Estimates, from a fitted model

Columns: ML-estimated compression modulus [GPa]; ML-estimated heat conductivity [W/(m K)]; ML-estimated modulus of elasticity [GPa]
Dy$_2$Hf$_4$N$_6$C | 220, 13.3, 380
NbO$_3$ | 110, 4.03, 150
Cr2GeO4 | 130, 3.61, 170
MnPbS4 | 43, 1.56, 57
Li$_{0.57}$Ni$_{0.43}$O | 110, 6.2, 140
Fe$_2$TeO$_4$ | 74, 1.92, 90
ZrTaInC | 170, 25.7, 230
FeCoCl$_6$ | 19, 1.65, 32
FeCd | 90, 28.1, 110
AlSi$_{0.09}$Cu$_{0.91}$ | 120, 58, 160
F6.75H0.25KYb2 | 62, 2.10, 80
Ca0.92Ni4Sb2.8Sn9.2 | 90, 14.7, 100
monoclinic F$_4$KMg [P2$_1$/c, no. 14] | 40, 2.96, 52
Eu2AsBr | 34, 1.86, 54
SrGaPd | 59, 25.2, 63
cubic Al$_{0.8}$Co$_{6.32}$W$_{0.836}$Ru$_{0.044}$ [Pm$\bar{3}$m, no. 221] | 210, 20.9, 260
BaB$_3$OF$_9$ | 28, 1.53, 36
Zr2.86N3.6O0.4 | 220, 5.4, 310
MnAlPd$_2$ | 140, 39.7, 110
NaErS$_6$ | 33, 1.34, 43
Co$_{0.3}$Mn$_{0.7}$O | 150, 5.01, 140
In$_3$AgHg$_3$Se$_8$ | 40, 0.56, 40
In0.3773Mn0.1617Nb3Te4 | 74, 1.56, 90
cubic Al$_2$Ni [Fm$\bar{3}$m, no. 225] | 120, 107, 140